Surrogate-model predictions

Within surrogate r²SCAN+rVV10, a film of ThIr5(11-21) on Be(10-11) is found to have a work of separation of 4.4 J/m².
a film of Ti8C5(0001) on TmTl(111) was studied in surrogate r²SCAN+rVV10, where its work of separation equals 2.9 J/m².